Estimates for ideal, clean interfaces

Fm3̄m ThGe(100) grown on P6₃/mmc WS₂(0001) by surrogate r2SCAN+rVV10 (remark: this method failed a lab check: work of separation) => work of separation 0.6 J/m²
R-3m PtCoO2(01-12) on Pmn21 TaIrTe4(001) by surrogate r2SCAN+rVV10 => work of separation 0.8 J/m²
Fm3̄m YSb(100) grown on Fm3̄m CoSi₂(111) by surrogate r2SCAN+rVV10 => work of separation 1.6 J/m²
Fm3̄m Cu(110) grown on Fd3̄m TiW(111) [bcc (111)] by surrogate r2SCAN+rVV10 => work of separation 3.9 J/m²
Cmce LaOS(110) grown on Pnma CuSbS₂(001) by surrogate r2SCAN+rVV10 => work of separation 0.9 J/m²
CuPd(110) coating on TiSi(210) (FeB structure) by surrogate r2SCAN+rVV10 (remark: this method has passed no lab check, and failed one on pairs that react) => work of separation 3.7 J/m²
I4/mmm NbGa₃(101) grown on Pnma NiGe(101) by surrogate r2SCAN+rVV10 => work of separation 2.9 J/m²
Ni(001) on TaN(110) (rock salt structure) by surrogate r2SCAN+rVV10 (remark: this method has passed no lab check, and failed one on pairs that react) => work of separation 4 J/m²